Machine-learning estimates, not calculations

Q: What does ML-predicted r2SCAN+rVV10 give for the orthorhombic SrZnO$_2$(001)/tetragonal Sm$_2$O$_2$Te(101) interface?
A: The work of separation W$_{sep}$ is 1.23 J/m2.

Q: What does ML-predicted r2SCAN+rVV10 give for the orthorhombic Pd$_3$S(111)/tetragonal Ba$_3$In$_2$O$_6$(001) interface (remark: this method failed a lab check: work of separation)?
A: The work of separation W$_{sep}$ is 1.24 J/m2.

Task: estimate the ML-predicted r2SCAN+rVV10 result for Fm-3m Co(111) on P-3m1 SrMg2As2(0001) (remark: this method failed a lab check: work of separation).
Answer: work of separation W$_{sep}$ 1.45 J/m2

Task: estimate the ML-predicted r2SCAN+rVV10 result for the trigonal BaMg$_2$As$_2$(0001)/cubic MgSe(100) interface.
Answer: work of separation W$_{sep}$ 0.69 J/m2